Machine-learning estimates, not calculations

Task: estimate the ML-estimated HSE06 hybrid DFT result for interstitial beryllium adjacent to interstitial sodium (Be_i–Na_i) in Si-I.
Answer: Eb (Be_i[0] + Na_i[+1] → (Be_i–Na_i)[+1], isolated defects minus complex) 0.41 eV

Q: What does ML-estimated HSE06 hybrid DFT give for a beryllium atom occupying a hafnium lattice site adjacent to an yttrium atom occupying a hafnium lattice site (Be_Hf–Y_Hf) in HfO2 (Pca21, No. 29)?
A: The Eb (Be_Hf[−2] + Y_Hf[−1] → (Be_Hf–Y_Hf)[−3], isolated defects minus complex) is -0.04 eV.

Q: What does estimated HSE06 hybrid DFT give for N on Si's site next to interstitial Mn in 4H-SiC (P63mc)?
A: The Eb (N_Si[0] + Mn_i[0] → (N_Si–Mn_i)[0], isolated defects minus complex) is 2.61 eV.

Q: What does ML-estimated HSE06 hybrid DFT give for a lithium atom occupying an aluminum lattice site adjacent to a sulfur atom occupying an oxygen lattice site (Li_Al–S_O) in corundum (Al2O3)?
A: The Eb (neutral defects, isolated defects minus complex) is 3.37 eV.

Q: What does ML-HSE06 hybrid DFT give for a fluorine atom occupying a nitrogen lattice site adjacent to a native gallium interstitial (F_N–Ga_i) in wurtzite GaN (P63mc, No. 186)?
A: The Eb (F_N[+2] + Ga_i[+1] → (F_N–Ga_i)[+3], isolated defects minus complex) is 0.29 eV.

Q: What does ML-HSE06 hybrid DFT give for an iron atom occupying an indium lattice site adjacent to a zinc atom occupying a gallium lattice site (Fe_In–Zn_Ga) in CuAu-type In0.5Ga0.5As (an ordered alloy)?
A: The Eb (Fe_In[0] + Zn_Ga[−1] → (Fe_In–Zn_Ga)[−1], isolated defects minus complex) is 0.02 eV.

Q: What does ML-estimated HSE06 hybrid DFT give for an aluminum atom occupying a silicon lattice site adjacent to a selenium atom occupying a nitrogen lattice site (Al_Si–Se_N) in beta-Si3N4?
A: The Eb (Al_Si[−1] + Se_N[+1] → (Al_Si–Se_N)[0], isolated defects minus complex) is 0.78 eV.

Task: estimate the ML-predicted HSE06 hybrid DFT result for an oxygen vacancy adjacent to interstitial iron (V_O–Fe_i) in cassiterite (SnO2).
Answer: Eb (V_O[+1] + Fe_i[+1] → (V_O–Fe_i)[+2], isolated defects minus complex) 0.71 eV

Q: What does ML-HSE06 hybrid DFT give for Ba on In's site next to O on P's site in zinc-blende InP (F-43m)?
A: The Eb (neutral defects, isolated defects minus complex) is 2.35 eV.

Task: estimate the estimated HSE06 hybrid DFT result for a sulfur atom occupying an oxygen lattice site adjacent to an oxygen vacancy (S_O–V_O) in bixbyite In2O3 (Ia-3, No. 206).
Answer: Eb (n-type limit, EF = Ec, isolated defects minus complex) 0.46 eV

Task: estimate the ML-estimated HSE06 hybrid DFT result for F on Te's site next to Nb on Zn's site in ZnTe (F-43m).
Answer: Eb (F_Te[+1] + Nb_Zn[−1] → (F_Te–Nb_Zn)[0], isolated defects minus complex) 1.03 eV

Q: What does estimated HSE06 hybrid DFT give for Te on O's site next to interstitial C in alpha-quartz SiO2 (P3221)?
A: The Eb (neutral defects, isolated defects minus complex) is 1.61 eV.

Task: estimate the ML-HSE06 hybrid DFT result for a magnesium atom occupying a gallium lattice site adjacent to a phosphorus atom occupying an oxygen lattice site (Mg_Ga–P_O) in β-Ga2O3.
Answer: Eb (Mg_Ga[0] + P_O[+5] → (Mg_Ga–P_O)[+5], isolated defects minus complex) 2.41 eV

Q: What does surrogate HSE06 hybrid DFT give for C on Al's site next to Mg on La's site in rhombohedral LaAlO3 (R-3c)?
A: The Eb (p-type limit, EF = Ev, isolated defects minus complex) is 0.52 eV.

Q: What does surrogate HSE06 hybrid DFT give for a rhenium atom occupying a boron lattice site adjacent to a native boron interstitial (Re_B–B_i) in c-BN?
A: The Eb (Re_B[+2] + B_i[+1] → (Re_B–B_i)[+3], isolated defects minus complex) is -1.23 eV.

Task: estimate the estimated HSE06 hybrid DFT result for Te on Ge's site next to interstitial F in diamond-cubic Ge (Fd-3m).
Answer: Eb (Te_Ge[+2] + F_i[−1] → (Te_Ge–F_i)[+1], isolated defects minus complex) 0.79 eV

Q: What does ML-predicted HSE06 hybrid DFT give for a zinc vacancy adjacent to interstitial lithium (V_Zn–Li_i) in wurtzite ZnO (P63mc, No. 186)?
A: The Eb (V_Zn[0] + Li_i[+1] → (V_Zn–Li_i)[+1], isolated defects minus complex) is 1.16 eV.

Q: What does ML-estimated HSE06 hybrid DFT give for a chlorine atom occupying an oxygen lattice site adjacent to a hafnium atom occupying a zirconium lattice site (Cl_O–Hf_Zr) in monoclinic ZrO2 (P21/c, No. 14)?
A: The Eb (n-type limit, EF = Ec, isolated defects minus complex) is 0.16 eV.

Q: What does ML-HSE06 hybrid DFT give for a zirconium vacancy adjacent to interstitial copper (V_Zr–Cu_i) in ordered Hf0.5Zr0.5O2 (Pc, No. 7) (an ordered alloy)?
A: The Eb (V_Zr[0] + Cu_i[+2] → (V_Zr–Cu_i)[+2], isolated defects minus complex) is 1.88 eV.

Task: estimate the ML-predicted HSE06 hybrid DFT result for a lithium atom occupying an aluminum lattice site adjacent to a zirconium atom occupying an aluminum lattice site (Li_Al–Zr_Al) in zinc-blende AlAs (F-43m, No. 216).
Answer: Eb (Li_Al[−2] + Zr_Al[+1] → (Li_Al–Zr_Al)[−1], isolated defects minus complex) 0.84 eV

Q: What does ML-predicted HSE06 hybrid DFT give for a germanium vacancy adjacent to interstitial sodium (V_Ge–Na_i) in α-quartz GeO2?
A: The Eb (V_Ge[−1] + Na_i[+1] → (V_Ge–Na_i)[0], isolated defects minus complex) is 2.32 eV.

Task: estimate the estimated HSE06 hybrid DFT result for a phosphorus atom occupying an oxygen lattice site adjacent to a zinc atom occupying a silicon lattice site (P_O–Zn_Si) in sinoite (Si2N2O).
Answer: Eb (neutral defects, isolated defects minus complex) 2.78 eV

Q: What does ML-HSE06 hybrid DFT give for a sulfur atom occupying an oxygen lattice site adjacent to interstitial carbon (S_O–C_i) in tetragonal SrTiO3?
A: The Eb (S_O[+2] + C_i[+4] → (S_O–C_i)[+6], isolated defects minus complex) is 0.1 eV.

Q: What does ML-estimated HSE06 hybrid DFT give for an aluminum atom occupying a germanium lattice site adjacent to a tantalum atom occupying a silicon lattice site (Al_Ge–Ta_Si) in zinc-blende Si0.5Ge0.5 (F-43m, No. 216) (an ordered alloy)?
A: The Eb (p-type limit, EF = Ev, isolated defects minus complex) is 0.55 eV.

Task: estimate the ML-estimated HSE06 hybrid DFT result for Li on La's site next to Na on La's site in hexagonal La2O3 (P-3m1).
Answer: Eb (Li_La[0] + Na_La[−2] → (Li_La–Na_La)[−2], isolated defects minus complex) 0.58 eV

Task: estimate the ML-HSE06 hybrid DFT result for a copper atom occupying a molybdenum lattice site adjacent to an oxygen atom occupying a sulfur lattice site (Cu_Mo–O_S) in 2H-MoS2 (P63/mmc, No. 194).
Answer: Eb (Cu_Mo[0] + O_S[0] → (Cu_Mo–O_S)[0], isolated defects minus complex) 0.26 eV

Q: What does ML-HSE06 hybrid DFT give for a fluorine atom occupying an oxygen lattice site adjacent to a scandium atom occupying a tin lattice site (F_O–Sc_Sn) in romarchite (SnO)?
A: The Eb (neutral defects, isolated defects minus complex) is 1.04 eV.

Task: estimate the ML-HSE06 hybrid DFT result for a beryllium atom occupying a gallium lattice site adjacent to a titanium atom occupying a gallium lattice site (Be_Ga–Ti_Ga) in 3C-GaP.
Answer: Eb (Be_Ga[−1] + Ti_Ga[+1] → (Be_Ga–Ti_Ga)[0], isolated defects minus complex) 0.38 eV

Q: What does ML-predicted HSE06 hybrid DFT give for a strontium atom occupying a magnesium lattice site adjacent to interstitial beryllium (Sr_Mg–Be_i) in B1 MgO?
A: The Eb (p-type limit, EF = Ev, isolated defects minus complex) is -0.09 eV.

Q: What does estimated HSE06 hybrid DFT give for W on In's site next to Zr on In's site in InGaZnO4 (P2/m) (an ordered alloy)?
A: The Eb (W_In[+1] + Zr_In[+1] → (W_In–Zr_In)[+2], isolated defects minus complex) is -0.17 eV.

Task: estimate the surrogate HSE06 hybrid DFT result for a germanium atom occupying a gallium lattice site adjacent to a molybdenum atom occupying a gallium lattice site (Ge_Ga–Mo_Ga) in zinc-blende GaSb.
Answer: Eb (Ge_Ga[+1] + Mo_Ga[+1] → (Ge_Ga–Mo_Ga)[+2], isolated defects minus complex) -0.17 eV

Q: What does surrogate HSE06 hybrid DFT give for arsenic on a lattice site adjacent to interstitial nitrogen (As_C–N_i) in diamond (C)?
A: The Eb (As_C[+1] + N_i[0] → (As_C–N_i)[+1], isolated defects minus complex) is 0.01 eV.